A fitted model's guesses for possibly hypothetical materials (not simulated directly):

ML-r2SCAN+rVV10 with HSE06 band edges gives the RuAl(110)/MgO(001) interface an n-type Schottky barrier of 3.46 eV. ML-r2SCAN+rVV10 with HSE06 band edges predicts that the Ni(001)/Bi2O3(−101) interface has an n-type Schottky barrier of 1.48 eV. ML-r2SCAN+rVV10 with HSE06 band edges predicts that Ag(111) on LaOCl(001) (matlockite structure) has an n-type Schottky barrier of 1.64 eV. ML-r2SCAN+rVV10 with HSE06 band edges predicts that the Al(111)/BaO-ended BaSnO3(001) interface has an n-type Schottky barrier of -0.69 eV. ML-r2SCAN+rVV10 with HSE06 band edges predicts that the Y(0001)/Ca-ended CaTiO3(010) interface has an n-type Schottky barrier of 0.19 eV. ML-r2SCAN+rVV10 with HSE06 band edges predicts that the NiAl(110)/corundum-type Al2O3(11−20) interface has an n-type Schottky barrier of 3.25 eV. ML-r2SCAN+rVV10 with HSE06 band edges predicts that the Cr(110)/SnO2(101) interface has an n-type Schottky barrier of -0.37 eV. ML-r2SCAN+rVV10 with HSE06 band edges gives the CuPd(110)/ThO2(111) interface an n-type Schottky barrier of 2.87 eV. ML-r2SCAN+rVV10 with HSE06 band edges predicts that the Ag(001)/Nb2O5(111) interface has an n-type Schottky barrier of 0.49 eV. ML-r2SCAN+rVV10 with HSE06 band edges gives Cr(110) on Ca-ended CaSnO3(010) (orthorhombic perovskite structure) an n-type Schottky barrier of 0.13 eV. ML-r2SCAN+rVV10 with HSE06 band edges predicts that the Fe(110)/Zr-ended SrZrO3(010) interface has an n-type Schottky barrier of 1.78 eV. ML-r2SCAN+rVV10 with HSE06 band edges gives the Li(110)/layered boron nitride-type BN(0001) interface an n-type Schottky barrier of 1.64 eV. ML-r2SCAN+rVV10 with HSE06 band edges gives the CuPd(110)/Sc2O3(110) interface an n-type Schottky barrier of 2.74 eV. ML-r2SCAN+rVV10 with HSE06 band edges predicts that the Ga(010)/CaF2(111) interface has an n-type Schottky barrier of 3.90 eV. ML-r2SCAN+rVV10 with HSE06 band edges gives the Ag(001)/K-ended KMgF3(001) interface an n-type Schottky barrier of 5.30 eV. ML-r2SCAN+rVV10 with HSE06 band edges gives CoAl(110) on Al2SiO5(101) (andalusite structure) an n-type Schottky barrier of 2.82 eV.